Surrogate-model predictions

Calculations on the Cl_O-Zr_Mg complex in MgO (space group Fm-3m) with ML-predicted HSE06 yield an energy released by the reaction Cl_O(+1) + Zr_Mg(+2) → Cl_O–Zr_Mg(+3) of -1.03 eV.
With estimated HSE06, we obtain for the Fe_Si-N_i pair in diamond cubic Si (space group Fd-3m) a binding energy for Fe_Si(0) + N_i(+1) → Fe_Si–N_i(+1) of 0.98 eV.
Calculations on the C_Ga-In_Ga pair in monoclinic Ga2O3 with surrogate HSE06 yield an energy released by the reaction C_Ga(+2) + In_Ga(0) → C_Ga–In_Ga(+2) of 0.21 eV.
With ML-estimated HSE06, we obtain for Mn replacing an In atom paired with a V_Zn vacancy in InGaZnO4 (space group P2/m) (an ordered alloy) a charge-conserving binding energy for Mn_In(0) + v_Zn(-1) → Mn_In–v_Zn(-1) of 0.5 eV.
With estimated HSE06, we obtain for interstitial Cr next to interstitial F in bixbyite In2O3 (space group Ia-3) a binding energy at E_F = mid-gap of 1.31 eV.
Calculations on Li on Si's site next to Nb on Si's site in low quartz (SiO2) with ML-estimated HSE06 yield a neutral binding energy of 5.13 eV.
With ML-estimated HSE06, we obtain for the Cu_C substitutional defect as a nearest neighbour of Mg substituting for C in diamond a binding energy (attraction positive) for Cu_C(-1) + Mg_C(-2) → Cu_C–Mg_C(-3) of 2.34 eV.
Calculations on Be at an interstitial site directly beside the O_i defect in monoclinic HfO2 (space group P21/c) with surrogate HSE06 yield a stabilization energy of the pair in Be_i(+2) + O_i(+1) → Be_i–O_i(+3) of -0.38 eV.
With surrogate HSE06, we obtain for I on N's site next to Sb on Si's site in β-Si3N4 a binding energy (positive if they attract) (Fermi level at mid-gap) of 0.81 eV.
Calculations on a titanium atom occupying a silicon site paired with titanium substituting for silicon in 4H-SiC with ML-HSE06 yield a binding energy (positive if they attract) (between neutral defects) of 0.11 eV.
Calculations on a Li_i interstitial beside interstitial Cr in zinc-blende AlAs with surrogate HSE06 yield a pair binding energy (Cr_i(+1) + Li_i(+1) → Cr_i–Li_i(+2)) of -0.16 eV.
Calculations on a V_O vacancy beside substitutional manganese on the tin sublattice in rutile SnO2 with ML-HSE06 yield a binding energy (positive if they attract) (Mn_Sn(0) + v_O(+2) → Mn_Sn–v_O(+2)) of 0.42 eV.
With ML-estimated HSE06, we obtain for a single Fe atom replacing Hf adjacent to Ga on the Zr sublattice in Hf0.5Zr0.5O2 in hafnia's polar orthorhombic form, with Hf and Zr in alternate (001) planes a complex binding energy, Fe_Hf(+1) + Ga_Zr(0) → Fe_Hf–Ga_Zr(+1) of 0.41 eV.
With ML-predicted HSE06, we obtain for a nearest-neighbor pair of interstitial K and In replacing an As atom in In0.5Ga0.5As, with In and Ga in alternate (001) planes (the real alloy is mostly random) an association energy for In_As(0) + K_i(+1) → In_As–K_i(+1) of 0.26 eV.
With ML-HSE06, we obtain for a complex of Y on the B site and an extra, interstitial Fe atom in BN (space group F-43m) a neutral complex dissociation energy of 0.76 eV.
Calculations on interstitial Cr next to interstitial F in monoclinic ZrO2 (space group P21/c) with surrogate HSE06 yield a pair binding energy at total charge 0 of 0.48 eV.